Surrogate-model predictions for materials that may not exist (not first-principles results).

silicon nitride in P63/m, aluminum dopant on a silicon site (AlSi) / ML-r2SCAN with HSE06 band edges (remark: further charges may be stable) / acceptor ionization energy (−1/0): 0.81 eV
CuInW2O8 in C2/c, magnesium dopant on a copper site (MgCu), at the chemical potential limit most favorable to the defect / ML-r2SCAN with HSE06 band edges (remark: further charges may be stable) / E_form (EF at midgap): 0.39 eV
AlTaN2 in R-3m, (01-12) face / ML-RPBE / oxygen adsorption energy calculated with the RPBE functional: -1.62 eV
MgGe2O5 in Cmcm, germanium self-interstitial (Ge_i), at the chemical potential limit most favorable to the defect / ML-r2SCAN with HSE06 band edges (remark: further charges may be stable) / E_form (EF at midgap): 0.66 eV